silicon (111) contacted by nickel diarsenide, with F segregation by ML-r2SCAN with HSE06 band edges (remark: this method failed a lab check) → n-type barrier height 0.57 eV
HfRhIrAl [F-43m] by ML-r²SCAN → predicted bandgap energy 0.00 eV